Values estimated by a neural network for known or invented materials.

Task: estimate the ML-r²SCAN result for AlMgSi2 (space group Pnma).
Answer: mean atomic volume 19 Å³/atom

Task: estimate the ML-r2SCAN+rVV10 result for HgSe3 (space group Pn-3m).
Answer: N(E_F) 0.32 per eV per atom

Q: What does ML-r²SCAN give for a (101)-oriented GdMgAsO surface (space group P4/nmm)?
A: The estimated surface gap is 1.3 eV.

Q: What does ML-r2SCAN shifted to the HSE06 gap give for CsPb(BF4)3 (space group Cm)?
A: The refractive index at 589 nm is 1.4.